Approximate values from a learned model for possibly hypothetical materials

non-crystalline Ge20Te55Se25 (at.%) by ML-r2SCAN (remark: a learned potential made the glass) -> zero-frequency dielectric constant 19.4
non-crystalline (In2O3)0.259(SnO2)0.449(Ga2O3)0.102(ZnO)0.19 by ML-r2SCAN (remark: a learned potential made the glass) -> zero-frequency dielectric constant 14.9
non-crystalline (HfO2)0.451(Al2O3)0.156(TiO2)0.197(SrO)0.197 by ML-r2SCAN (remark: a learned potential made the glass) -> zero-frequency dielectric constant 15.5
non-crystalline (Ta2O5)0.379(Bi2O3)0.345(BaO)0.276 by ML-r2SCAN (remark: a learned potential made the glass) -> zero-frequency dielectric constant 21.4
amorphous Sc78Si22 oxide by ML-r2SCAN (remark: a learned potential made the glass) -> zero-frequency dielectric constant 15.3
non-crystalline (SiO2)0.497(TeO2)0.487(Al2O3)0.015 by ML-r2SCAN (remark: a learned potential made the glass) -> zero-frequency dielectric constant 9.9
non-crystalline (Ta2O5)0.51(Y2O3)0.49 by ML-r2SCAN (remark: a learned potential made the glass) -> zero-frequency dielectric constant 19.3
amorphous Zn70Co18In12 oxide by ML-r2SCAN (remark: a learned potential made the glass) -> zero-frequency dielectric constant 13.4
non-crystalline (Ga2O3)0.433(TiO2)0.507(La2O3)0.06 by ML-r2SCAN (remark: a learned potential made the glass) -> zero-frequency dielectric constant 16.9
non-crystalline Hf0.57Zr0.43O1.36N0.43 by ML-r2SCAN (remark: a learned potential made the glass) -> zero-frequency dielectric constant 24.5
non-crystalline SnO2–GeO2 (82 mol% SnO2, 18 mol% GeO2) by ML-r2SCAN (remark: a learned potential made the glass) -> zero-frequency dielectric constant 13.8
non-crystalline (Al2O3)0.708(La2O3)0.179(ZrO2)0.113 by ML-r2SCAN (remark: a learned potential made the glass) -> zero-frequency dielectric constant 12.7
amorphous Cu60In40 oxide by ML-r2SCAN (remark: a learned potential made the glass) -> zero-frequency dielectric constant 14.9
amorphous Zn50Ga30Sb20 oxide by ML-r2SCAN (remark: a learned potential made the glass) -> zero-frequency dielectric constant 13.3
non-crystalline Ti19Sb26Te55 (at.%) by ML-r2SCAN (remark: a learned potential made the glass) -> zero-frequency dielectric constant 33.3
amorphous Al50Nb21Hf18Ca11 oxide by ML-r2SCAN (remark: a learned potential made the glass) -> zero-frequency dielectric constant 13.8